Neural-network predictions for known or invented materials (not calculations)

According to ML-r2SCAN+rVV10 with HSE06 band edges, rutile-structured ZnF2(100) with an Ir(111) overlayer has an electron barrier height of 2.29 eV.

According to ML-r2SCAN+rVV10, melt-quenched amorphous 37Bi2O3–63BaO (mol%) (remark: a learned potential made the glass) has a Young's modulus (Y) of 33.5 GPa.

At the ML-r2SCAN meta-GGA level, the (11-20) La15ZnIn2Sb9 surface in P-6m2 shows a workfunction of 3.31 eV.

According to ML-DFT-LDA, the (211) YSc3Zn2Sn2Ge2 surface in I4mm has a surface energy γ of 1.21 J m⁻².